These calculated values have been blurred a little, so none is exact

low quartz (SiO2), Ge_Si-Li_i pair
functional: approximate HSE06
location of ε(+1/-1) above the valence band edge: 5.12 eV

β-Si3N4 (P63/m), H_i interstitial beside Si on the N site
functional: approximate HSE06
energy of the +2/0 transition above the valence band top: 1.36 eV

α-Al2O3, Ge_Al-Ge_Al complex
functional: approximate HSE06
association energy for Ge_Al(-1) + Ge_Al(+1) → Ge_Al–Ge_Al(0): 0.63 eV

monoclinic HfO2, F on O's site next to Y on Hf's site
functional: approximate HSE06
remark: at or just beyond a band edge in HSE06
transition level above valence band (-1/-2): 5.45 eV

silicon, Zn on the Si sublattice paired with a single N atom replacing Si at nearest-neighbour distance
functional: approximate HSE06
binding energy at E_F = mid-gap: 2.11 eV

2H-AlN, Sc_Al-Zr_Al pair
functional: approximate HSE06
+1/0 ionization level above the VBM: 4.11 eV

YF3, mobile interstitial B [-1], orthorhombic, unpaired electrons: 2
functional: approximate HSE06
remark: In HSE06 the form with 0 unpaired electrons is 0.13 eV lower, and its own barrier is 1.29 eV
migration barrier (within the (1 0 0) plane): 1.37 eV

cubic In2O3, F_O-F_i pair
functional: approximate HSE06
remark: F_i can rearrange into a lower defect
energy released by the reaction F_O(+1) + F_i(0) → F_O–F_i(+1): 0.72 eV

zinc-blende InP, O_P-V_P complex
functional: approximate HSE06
remark: the host may rearrange around O_P–v_P(+2)
association energy for O_P(+1) + v_P(+1) → O_P–v_P(+2): 0.1 eV

SnO2, Be atom at an interstitial site carrying total charge +2, rutile
functional: approximate r2SCAN
migration barrier (along [0 0 1]): 0.53 eV

CuAu-I ordered InGaAs2 (P-4m2), nearest-neighbor pair of the In vacancy and substitutional S on the As sublattice, an ordered alloy
functional: approximate HSE06
remark: v_In can rearrange into a lower defect
binding energy (positive if they attract) (S_As(+1) + v_In(-2) → S_As–v_In(-1)): 1.03 eV

rutile TiO2, Mg_Ti-H_i pair
functional: approximate HSE06
remark: sensitive to the host's soft mode; the host may rearrange around Mg_Ti–H_i(+2)
binding energy (positive if they attract) (Mg_Ti(0) + H_i(+1) + h⁺ → Mg_Ti–H_i(+2)): 0.45 eV

La2O3, N_i, q = +3, hexagonal
functional: approximate HSE06
energy barrier for diffusion (excluding formation) (within the (0 0 1) plane): 0.16 eV

diamond, nearest-neighbour pair of Be occupying one C site and S substituting for C
functional: approximate HSE06
binding energy for all-neutral constituents: 9.48 eV

Ge (Fd-3m), P migration by the vacancy mechanism, diamond-cubic, on Ge's site, paired with a vacancy of Ge, charge -2, unpaired electrons: 1
functional: approximate HSE06
remark: At the lowest form or the saddle a carrier is only weakly bound, and spreads over much of the supercell
migration energy (in all three dimensions): 1.12 eV

TiC (Fm-3m), vacancy-mediated Ge diffusion, rock-salt, on Ti's site, paired with a vacancy of Ti
functional: approximate r2SCAN
remark: The search reached its limit of time before it had tried every likely hop, so a lower path is likelier than usual; The C atoms round a vacancy of Ti can bond to each other in many ways, of which a search meets only some
energy barrier for diffusion (excluding formation) (in all three dimensions): 3.64 eV

zinc-blende ZnSe, In on Zn's site next to interstitial H
functional: approximate HSE06
E_B (neutral): 2.41 eV

β-Ga2O3, Be on Ga's site next to In on Ga's site
functional: approximate HSE06
thermodynamic charge transition level (+1/0) from the valence band: 0.61 eV

4H-SiC (P63mc), Si on C's site next to a vacancy of C
functional: approximate HSE06
remark: Si_C–v_C can rearrange into a lower defect
binding energy (positive if they attract) (Si_C(0) + v_C(-1) → Si_C–v_C(-1)): 1.37 eV

wurtzite GaN, single F interstitial and one F atom in place of a host N atom side by side
functional: approximate HSE06
remark: F_i can rearrange into a lower defect
E_B (neutral): 4.44 eV

cubic GaP, Ga vacancy beside Mg at a Ga site
functional: approximate HSE06
remark: Mg_Ga–v_Ga can rearrange into a lower defect; v_Ga can rearrange into a lower defect
defect-pair binding energy for Mg_Ga(-1) + v_Ga(-1) → Mg_Ga–v_Ga(-2): 0.37 eV

rhombohedral YOF, -3 state of vacancy-mediated Ga_Y (V_Y partner)
functional: approximate HSE06
hopping barrier for long-range diffusion (within the (0 0 1) plane): 2.72 eV

monoclinic ZrO2, Ti on Zr's site next to a vacancy of Zr
functional: approximate HSE06
remark: the host may rearrange around Ti_Zr–v_Zr(0); the host may rearrange around Ti_Zr–v_Zr(-2); Ti_Zr–v_Zr can rearrange into a lower defect
(0/-2) level measured from the valence band maximum: 1.89 eV

cubic Y2O3 (Ia-3), Si on Y's site next to interstitial H
functional: approximate HSE06
remark: Si_Y–H_i(-2) has rearranged away from the named sites
energy of the 0/-2 transition above the valence band top: 4.77 eV